Machine-learning estimates, not calculations

TaN(11-20) (P-6m2) on an orthorhombic OsSb<sub>2</sub>(010) substrate
functional: estimated r2SCAN+rVV10
remark: this method failed a lab check: work of separation
interface separation energy: 2.22 J/m²